ML-r2SCAN+U predicts that ZrFe2O6 (C2/c) (remark: without LO-TO splitting) has an ω_max(Γ) of 797 cm⁻¹.
ML-r2SCAN+rVV10 gives CsYMo2O8 (Pccm) (remark: without LO-TO splitting) an ω_max(Γ) of 967 cm⁻¹.
ML-r2SCAN gives Sn2GeS4 (P2/m) (remark: without LO-TO splitting) an ω_max(Γ) of 330 cm⁻¹.
ML-r2SCAN predicts that Ba2CaP2 (P2_1/c) (remark: without LO-TO splitting) has an ω_max(Γ) of 300 cm⁻¹.
ML-HSE06 gives HoTaO4 (P2/c) (remark: without LO-TO splitting) an ω_max(Γ) of 834 cm⁻¹.
ML-r2SCANh predicts that LuNb3O6 (R-3c) (remark: without LO-TO splitting) has an ω_max(Γ) of 725 cm⁻¹.
ML-r2SCAN+rVV10 gives MgZn2F6 (P-1) (remark: without LO-TO splitting) an ω_max(Γ) of 543 cm⁻¹.
ML-r2SCAN+rVV10 gives B10H24CdCl2P4Se2 (P-1) (remark: without LO-TO splitting) an ω_max(Γ) of 2918 cm⁻¹.
ML-r2SCAN+rVV10 gives PuHIBr (R3m) (remark: without LO-TO splitting) an ω_max(Γ) of 980 cm⁻¹.
ML-r2SCAN predicts that La2Y2AsS3 (P-31m) (remark: without LO-TO splitting) has an ω_max(Γ) of 278 cm⁻¹.
ML-r2SCAN+U gives FrVOF3 (Pbam) (remark: without LO-TO splitting) an ω_max(Γ) of 1015 cm⁻¹.
ML-r2SCAN+U predicts that Ag5Co2F12 (C2/m) (remark: without LO-TO splitting) has an ω_max(Γ) of 537 cm⁻¹.
ML-r2SCAN+rVV10 gives NaAgBrClO4 (C2) (remark: without LO-TO splitting) an ω_max(Γ) of 958 cm⁻¹.
ML-r2SCAN gives CsRb2F3 (Immm) (remark: without LO-TO splitting) an ω_max(Γ) of 226 cm⁻¹.
ML-r2SCAN gives Na2Mg2Al(AsO4)3 (Iba2) (remark: without LO-TO splitting) an ω_max(Γ) of 935 cm⁻¹.
ML-r2SCAN gives SrLaFeNbO6 (Pc) (remark: without LO-TO splitting) an ω_max(Γ) of 737 cm⁻¹.
ML-r2SCAN gives TbWO4Br (C2/m) (remark: without LO-TO splitting) an ω_max(Γ) of 1009 cm⁻¹.
ML-r2SCAN+rVV10 gives CsGaO4·3H2O (P63mc) (remark: without LO-TO splitting) an ω_max(Γ) of 3775 cm⁻¹.
ML-r2SCANh gives FrLiLa2O4 (Cmcm) (remark: without LO-TO splitting) an ω_max(Γ) of 618 cm⁻¹.
ML-r2SCAN+rVV10 predicts that Cu2BaSe2S (Cmc2_1) (remark: without LO-TO splitting) has an ω_max(Γ) of 334 cm⁻¹.
ML-r2SCAN predicts that TlYO3 (Pnma) (remark: without LO-TO splitting) has an ω_max(Γ) of 578 cm⁻¹.
ML-r2SCAN gives Pt2BiGa (P63/mmc) (remark: without LO-TO splitting) an ω_max(Γ) of 193 cm⁻¹.
ML-r2SCAN predicts that BaMn2P3 (P2_1/c) (remark: without LO-TO splitting) has an ω_max(Γ) of 392 cm⁻¹.
ML-r2SCANh gives NaNbO3 (R-3c) (remark: without LO-TO splitting) an ω_max(Γ) of 911 cm⁻¹.